Estimated by a model fitted to DFT

ZrSi(001) grown on TaS2(0001); ML-predicted r2SCAN+rVV10; work of separation W_sep 1.6 J/m2
Na(100) grown on PbBrF(001); ML-predicted r2SCAN+rVV10 (remark: this method failed a lab check: work of separation); work of separation W_sep 0.3 J/m2
AlInAs2(100) [zincblende (110)] grown on As2Se3(010); ML-predicted r2SCAN+rVV10; work of separation W_sep 0.5 J/m2
Fm-3m ZrO2(111) on Cmcm TlI(010); ML-predicted r2SCAN+rVV10; work of separation W_sep 0.3 J/m2
Ir(111) grown on TaIr3(110); ML-predicted r2SCAN+rVV10; work of separation W_sep 5.1 J/m2
ZrPtGe(001) grown on K2PtS2(011); ML-predicted r2SCAN+rVV10 (remark: this method failed a lab check: work of separation); work of separation W_sep 0.8 J/m2
NdSe(100) grown on PbF4(001); ML-predicted r2SCAN+rVV10 (remark: this method failed a lab check: work of separation); work of separation W_sep 5.2 J/m2
Pm-3m ZrRu(110) on Cmcm Ta3N5(001); ML-predicted r2SCAN+rVV10 (remark: this method failed a lab check: work of separation); work of separation W_sep 3.2 J/m2
C2/m HgCdO2(010) on Pnma SrZnO2(001); ML-predicted r2SCAN+rVV10; work of separation W_sep 1.5 J/m2
Pd3B(110) grown on Ta4N5(001); ML-predicted r2SCAN+rVV10; work of separation W_sep 2.3 J/m2
Immm Ti3B4(001) on Cmc21 Gd3GaO6(110); ML-predicted r2SCAN+rVV10 (remark: this method failed a lab check: work of separation); work of separation W_sep 1.7 J/m2
CoSi(110) grown on RbH(110); ML-predicted r2SCAN+rVV10 (remark: this method failed a lab check: work of separation); work of separation W_sep 1 J/m2